Estimates, from a fitted model

Columns: ML-estimated band gap E_g [eV]; ML-estimated Debye temperature [kelvins]; ML-estimated melting point [K]
Ca2SbH4CS3N, 2.34 274 814
K2Ge(PS3)2, 2.42 213 772
GaSb0.21As0.79, 0.95 321 1287
AgLaBaSe3, 2.27 205 1507
Re2MoMn3O10, 1.43 393 1516
Cs2HfBr6 (cesium hafnium bromide) (Fm-3m), 4.22 121 1126
AgCdGaTe3, 1.23 169 1032
Bi6V2Nb2SrS20, 0.85 215 1116
Na3Y0.4Eu0.6Cl6, 3.33 229 884
HfHg3Te2Br6, 2.34 116 727
Rb4Sn(PbI4)3, 1.53 111 724
Mo2Cu3NaO6, 1.42 398 1359
SnP2.25Rh0.75, 0.58 364 1165
DyNaCs2Br6, 5.39 145 1054
EuSi2S2N2, 2.51 391 1652
Sn6Se7, 0.87 186 1004